Estimates from a network trained on simulations for possibly hypothetical materials (not first-principles results):

ML-r²SCAN+U and HSE06 predicts that Cl$_6$InKV (P$\bar{3}$1c) has an integrated IR intensity (strongest peak) of 408 km/mol.